Estimates for ideal, clean interfaces

Calculations on AgMg (110)/α-cristobalite-type SiO₂ (101) with ML-predicted r2SCAN+rVV10 (remark: this method failed a lab check: a work of adhesion's change between two substrates) yield an interfacial work of separation of 0.28 J/m^2.
With ML-predicted r2SCAN+rVV10, we obtain for Ta₂Se₃ (101̄) [P2₁/m] on ThTe (110) [Pm3̄m] an interfacial work of separation of 1.22 J/m^2.
Calculations on P63/mmc C(0001) on Fd-3m HfMo2(111) with ML-predicted r2SCAN+rVV10 yield an interfacial work of separation of 1.34 J/m^2.
Calculations on P63/mmc Ti2GaN(10-11) on I41/amd Sn(101) with ML-predicted r2SCAN+rVV10 yield an interfacial work of separation of 2.01 J/m^2.
With ML-predicted r2SCAN+rVV10, we obtain for NbN (100) [Fm3̄m] on Ca₂ZnN₂ (001) [I4/mmm] (remark: this method failed a lab check: work of separation) an interfacial work of separation of 1.39 J/m^2.
Calculations on GeO₂ (101̄0) [P3₁21] on ZnF₂ (101) [P4₂/mnm] with ML-predicted r2SCAN+rVV10 yield an interfacial work of separation of 2.21 J/m^2.
With ML-predicted r2SCAN+rVV10, we obtain for CuInSe₂ (110) [I4̄2d] on LiAlSi (110) [F4̄3m] an interfacial work of separation of 1.54 J/m^2.
Calculations on Fm-3m Au(111) on I-42d SiO2(100) with ML-predicted r2SCAN+rVV10 (remark: this method failed a lab check: work of separation) yield an interfacial work of separation of 1.26 J/m^2.
With ML-predicted r2SCAN+rVV10, we obtain for RhSi (110) [P2₁3] on CuAl (001) [C2/m] an interfacial work of separation of 2.61 J/m^2.
With ML-predicted r2SCAN+rVV10, we obtain for CuZn (110)/α-cristobalite-type SiO₂ (101) (remark: this method failed a lab check: a work of adhesion's change between two substrates) an interfacial work of separation of 0.29 J/m^2.
Calculations on FeNi₃ (111) [Pm3̄m] on Fe₂O₃ (0001) [R3̄c] with ML-predicted r2SCAN+rVV10 (remark: this method failed a lab check: work of separation) yield an interfacial work of separation of 1.5 J/m^2.
With ML-predicted r2SCAN+rVV10, we obtain for AuZn (100) [Pm3̄m] on NbTe₂ (101̄) [C2/m] an interfacial work of separation of 0.74 J/m^2.
Calculations on PrMg₂ (100) [Fd3̄m] on TiN (100) [Fm3̄m] with ML-predicted r2SCAN+rVV10 yield an interfacial work of separation of 1.8 J/m^2.
With ML-predicted r2SCAN+rVV10, we obtain for Ga (111) [Cmce] on PtAl (110) [P2₁3] an interfacial work of separation of 2.66 J/m^2.
With ML-predicted r2SCAN+rVV10, we obtain for P63/mmc Re(0001) on P-421m BaSe3(100) (remark: this method failed a lab check: work of separation) an interfacial work of separation of 3.01 J/m^2.
With ML-predicted r2SCAN+rVV10, we obtain for MgSiAs₂ (101) [I4̄2d] on KTaO₃ (110) [Pm3̄m] an interfacial work of separation of 1.24 J/m^2.